Task: estimate the ML-r2SCAN+rVV10 result for GaGeTe3 (Cm).
Answer: shear modulus 11.9 GPa

Q: What does ML-GW (G0W0@r2SCAN) give for MgNb2S4 (Pnnm)?
A: The estimated band gap is 1.07 eV.

Task: estimate the ML-r2SCAN result for a-Co62B33O5 (remark: a learned potential made the glass).
Answer: formation energy -0.09 eV/atom

Task: estimate the ML-r2SCAN+D3 result for amorphous Sb23Se44Te33 (remark: a learned potential made the glass).
Answer: formation energy -0.03 eV/atom

Task: estimate the ML-r2SCAN+rVV10 result for Y4BiPTe2 (P2/m).
Answer: energy of formation -1.57 eV/atom

Q: What does ML-HSE06 give for the CrMn(SeO4)2 (0001) surface (P-3m1) (from the bulk band edges)?
A: The ionization energy is 7.60 eV.

Task: estimate the ML-r2SCAN result for PrOs4Sb12 (Im-3).
Answer: shear modulus 59 GPa

Q: What does ML-r2SCAN give for Ca2Mg(AsO4)2·2H2O (P-1)?
A: The static permittivity is 8.4.

Task: estimate the ML-HSE06 result for Ta2Ti5Nb5C8 (P4/m).
Answer: estimated band gap 0.00 eV

Task: estimate the ML-r2SCAN result for Mg2TiH6 (P-3m1).
Answer: shear modulus 38.1 GPa

Q: What does ML-HSE06 give for CdGaCl4 (P-1)?
A: The estimated band gap is 3.87 eV.

Task: estimate the ML model of the study of adsorption in HSE06 (starting from r2SCAN's structures) result for the Sr7CaZn7HgAs8 (010) surface (Amm2).
Answer: adsorption energy of O by HSE06 -0.58 eV